Estimated by a model fitted to DFT

crystal, space group, system, method, result
zinc-blende CdTe, -, 1NN complex of a single Be atom replacing Cd with Te substituting for Cd, estimated HSE06, binding energy when E_F lies at the conduction band's bottom 0.12 eV
tungstenite (WS2), P63/mmc, nearest-neighbour configuration of a single Ge atom replacing W and a single W vacancy, ML-estimated HSE06, charge-conserving binding energy for Ge_W(-2) + v_W(-1) → Ge_W–v_W(-3) -0.19 eV
germanium, -, Sn_Ge-W_Ge pair, estimated HSE06, Fermi-level-dependent binding energy at the valence band's top 0.13 eV
4H-SiC, P63mc, yttrium substituting for carbon paired with a hydrogen atom at an interstitial site, ML-estimated HSE06, fixed-charge binding energy (q = 0) 2.08 eV
β-Ga2O3, -, Mo in place of one Ga atom paired with a N atom occupying an O site, estimated HSE06, charge-neutral pair binding energy 1.5 eV
zinc-blende GaAs, -, B on Ga's site next to Sr on Ga's site, surrogate HSE06, reaction energy gain for B_Ga(0) + Sr_Ga(-1) → B_Ga–Sr_Ga(-1) 0.34 eV
c-Si, -, Pt substituting for Si directly beside one Au atom in place of a host Si atom, ML-predicted HSE06, binding energy (positive if they attract) (Fermi level at the valence band's top) 1.16 eV
hexagonal GaN, -, La_Ga-F_i complex, surrogate HSE06, binding energy of the -1 complex 0.73 eV
sapphire (Al2O3), -, first-neighbour pair formed by Li at a site normally held by Al and Si on the Al sublattice, estimated HSE06, binding energy (positive if they attract) (Fermi level at the valence band's top) -0.16 eV
zinc-blende ZnS, -, N on the S site next to an O_i interstitial, ML-estimated HSE06, binding energy for E_F pinned at mid-gap 0.66 eV
CuAu-type InGaAs2, -, "nearest-neighbor pair of an Y atom occupying an In site and Na replacing a Ga atom, an ordered alloy", estimated HSE06, binding energy in the neutral charge state 0.09 eV
2H-MoS2, -, nearest-neighbor pair of Te substituting for S and N in place of one S atom, ML-estimated HSE06, equilibrium binding energy at the conduction band's bottom 0.21 eV